Machine-learning estimates, not calculations

- GaSb(100) (F-43m) on an InGaSb2(001) (P-4m2) [zincblende (100)] substrate: estimated r2SCAN+rVV10 ideal work of separation 1.8 J/m^2
- YMg(111) (Pm-3m) on a LiPd(10-11) (P-6m2) substrate: estimated r2SCAN+rVV10 ideal work of separation 2.2 J/m^2
- Nb3B2(110) (P4/mbm) on a Zr2InN(0001) (P63/mmc) substrate: estimated r2SCAN+rVV10 ideal work of separation 4.9 J/m^2
- TaAs2(20-1) (C2/m) on a Rb2PtCl6(100) (Fm-3m) substrate: estimated r2SCAN+rVV10 (remark: this method failed a lab check: work of separation) ideal work of separation 0.3 J/m^2